Estimates, from a fitted model

Each compound, then its ML-estimated energy gap [electron volts]
NiSb2WO7: 2.66
ZnCe2SrO5: 3.39
Ag3La11Ge3P2S29: 2.52
Rb2SeS3: 2.24
TaLaHg2O6: 3.11
In0.07Fe0.93N: 0.40
AlPS: 2.16
K6Te8Pb3O30: 2.74
BiOCl0.23Br0.77: 2.79
Ca2Sb2S3O2: 2.20
K2Ir0.75Ru0.25TeO6: 1.29
Ba2.3Sr0.7Sc2MoO9: 2.85
MnCaEuO4: 1.73
Sr2.71La0.29Sn0.1Bi2.9Se8: 0.78
CuAl2Se4: 1.75
Ag2GaSe2S: 1.57
Sm3CdRb5Ge2S12: 2.91
Pr3Rb3Sb6S19: 1.84
Al0.7Zn0.3P0.09S0.91: 3.10
GaN0.91As0.09: 2.51
Rb0.2Cs0.8Li2BSe3 (Pnma, no. 62): 3.10
Sn0.95Si0.05Se2: 1.20
CrSr2PO6: 2.96
Cu0.2Ni0.8Rh2O4: 1.33
GaSb0.98Bi0.02: 0.61
NiVCu2O6: 1.85
SeO: 3.07
Cs1.7K0.3Ga2S5: 3.11
Sr2CdSeO6: 3.76
ZrSmNaTe4: 0.75
Nd2GeSe4 (P2_1, no. 4): 1.46
Al1.6Cu0.83S2.17: 2.63